Estimates for ideal, clean interfaces

{"formula": "P4/mbm V3B2(201) on Pnma YScO3(001)", "xc": "ML-r2SCAN+rVV10", "remark": "this method failed a lab check: work of separation", "work of separation W_sep [J m⁻²]": 2.8}
{"formula": "FeP2(101) [Pnnm] covered by SrTiO3(100) [Pm-3m]", "xc": "ML-r2SCAN+rVV10", "work of separation W_sep [J m⁻²]": 1.9}
{"formula": "V2GaC(0001) [P6_3/mmc] covered by TbHg(100) [Pm-3m]", "xc": "ML-r2SCAN+rVV10", "work of separation W_sep [J m⁻²]": 3.51}
{"formula": "ZrRu(111) [Pm-3m] covered by NbN(10-11) [P-6m2]", "xc": "ML-r2SCAN+rVV10", "work of separation W_sep [J m⁻²]": 4.29}
{"formula": "InGaAs2(100) [P-4m2] [zincblende (110)] covered by Au(100) [Fm-3m]", "xc": "ML-r2SCAN+rVV10", "remark": "this method failed a lab check: work of separation", "work of separation W_sep [J m⁻²]": 1.43}
{"formula": "CaSnO3(10-14) [R-3] covered by Cr5B3(001) [I4/mcm]", "xc": "ML-r2SCAN+rVV10", "remark": "this method failed a lab check: work of separation", "work of separation W_sep [J m⁻²]": 2.7}
{"formula": "LaTaO4(100) [P2_1/c] covered by InSb(110) [F-43m]", "xc": "ML-r2SCAN+rVV10", "work of separation W_sep [J m⁻²]": 0.45}
{"formula": "Cu(100) [Fm-3m] covered by Nb3Te(100) [Pm-3n]", "xc": "ML-r2SCAN+rVV10", "work of separation W_sep [J m⁻²]": 3.01}